ML-r2SCAN predicts that the (10-1) facet of monoclinic Na2Zr6Ge3Ca6O6 (P2/c) has a surface energy per unit area of 0.82 J m⁻². ML-HSE06 gives orthorhombic Sr2Sc2O5 (Immm) an electronic contribution to the dielectric constant of 3.58. ML-r2SCAN+rVV10 with HSE06 band edges predicts that monolayer PtSe2 in contact with Td-MoTe2 (remark: this method failed a lab check) has a ΦBn of 0.81 eV. an ML model of the study of a defect (r2SCAN+rVV10, against HSE06's band edges) gives interstitial N (N_i) in monoclinic GeP (C2/m) (remark: further charges may be stable) an E_form (mid-gap Fermi level, growth conditions favoring the defect) of 2.60 eV. ML-r2SCAN with HSE06 band edges predicts that La replacing Ba (LaBa) in trigonal ordered Ba0.5Sr0.5ZnOSe (P3m1) (remark: further charges may be stable) has a (0/+1) thermodynamic transition level above the valence band edge of 3.12 eV. ML-r2SCAN+rVV10 predicts that monoclinic YAgSnSe3 (P21/m) has an effective mass of electrons of 0.51 m0. ML-r2SCAN predicts that V at infinite dilution in W has a solution energy referenced to the solute's elemental chemical potential of -0.37 eV. ML-r2SCAN+rVV10 gives the (10-11) surface of Ba2NiIr (R3m) a surface energy per unit area of 0.53 J m⁻². ML-HSE06 + SOC gives the MgS0.3125Te0.6875/InP interface, (110) orientation, at the in-plane lattice constant of InP (remark: this method failed a lab check) a CBO (InP − MgS0.3125Te0.6875) of -0.89 eV. an ML model of a learned potential gives amorphous Si53Sc27La20 oxide a mass density of 3.59 g cm⁻³. ML-HSE06 + SOC gives the ZnSe/Al0.25Ga0.75As interface, (001) orientation, at the in-plane lattice constant of GaAs (remark: this method failed a lab check) a VBO (ZnSe − Al0.25Ga0.75As) of -0.79 eV. ML-r2SCAN+U predicts that orthorhombic BaSr2SnF8 (Pmmm) has a formation energy of -3.74 eV/atom. ML-HSE06 gives orthorhombic Fe2CO2F6 (Ima2) an electronic contribution to the dielectric constant of 2.46. ML-r2SCAN predicts that orthorhombic Ti2Mn3Sb (Amm2) has an intraband plasma frequency of 1.99 eV. ML-r2SCAN predicts that CsTi4O8 (I4/m) has a formation energy of -3.19 eV/atom. ML-r2SCAN with HSE06 band edges predicts that Te on Th's site in Hf3ThO8 (I-42m) (in the growth that favours it most) (remark: further charges may be stable) has a formation energy with the Fermi level at midgap of 1.61 eV. ML-r2SCAN+rVV10 gives rhombohedral RbK2Au3P2 (R-3m) an estimated bandgap of 1.22 eV. ML-r2SCAN gives the (101) surface of Ni3Pt5 (P4/mmm) a work function of 4.93 eV. ML-r2SCAN gives orthorhombic InMo3N5 (Pca21) an estimated bandgap of 0.00 eV. ML-r2SCAN+rVV10 with HSE06 band edges predicts that a PrHg(111)/BiF3(100) stack (remark: this method failed a lab check; 4f levels left out) has a ΦBn of 1.31 eV. ML-HSE06 predicts that orthorhombic La4Cu4O9 (Pmm2) has an estimated bandgap of 1.00 eV. ML-r2SCAN predicts that trigonal CuSbTe2 (P3m1) has an electronic part of the relative permittivity at the r²SCAN level of 29.5. ML-r2SCAN+rVV10 predicts that Sc3RuBr4 (I4/m) has a formation energy of -1.43 eV/atom. ML-r2SCAN+rVV10 predicts that tetragonal HfP2Se6 (P42/m) has a bulk modulus K of 23.3 GPa.